# Learned estimates of DFT results for materials that may not exist (not calculations)

ML-BEEF-vdW, on RPBE's structures run on (041)-oriented Al2 Cd15 Fe18 Si6 Sm2 surface (space group No. 65) finished: CO adsorption energy (BEEF-vdW) = -1.41 eV
ML-r²SCAN run on (101)-oriented Cl6 Ir1 Mg1 surface (space group No. 5) finished: E_surf = 0.16 J/m²